Estimates for ideal, clean interfaces

With ML-r²SCAN+rVV10, we obtain for TaB2 (0001) (P6/mmm) on ZrNi3 (0001) (P63/mmc) a work of separation of 4.97 J/m². With ML-r²SCAN+rVV10, we obtain for Hf5Si3 (10-11) (P63/mcm) on MnF2 (110) (P42/mnm) (remark: this method failed a lab check: work of separation) a work of separation of 2.26 J/m². Calculations on VRh3 (111) (Pm-3m) on SrPd5 (10-10) (P6/mmm) with ML-r²SCAN+rVV10 yield a work of separation of 3.83 J/m². With ML-r²SCAN+rVV10, we obtain for Pd4S (001) (P-421c) on HfC (100) (Fm-3m) a work of separation of 3.15 J/m². Calculations on ScRh3 (111) (Pm-3m) on Mo2GaC (0001) (P63/mmc) with ML-r²SCAN+rVV10 yield a work of separation of 5.05 J/m². Calculations on Ba3As2O8 (0001) (R-3m) on Ba3In2O6 (001) (I4/mmm) with ML-r²SCAN+rVV10 yield a work of separation of 0.65 J/m². With ML-r²SCAN+rVV10, we obtain for Ta5Si3 (110) (I4/mcm) on MgCu2 (111) (Fd-3m) a work of separation of 3.62 J/m². With ML-r²SCAN+rVV10, we obtain for P63/mmc Hf2S(0001) on R-3m NaYS2(10-14) (remark: this method failed a lab check: work of separation) a work of separation of 1.28 J/m².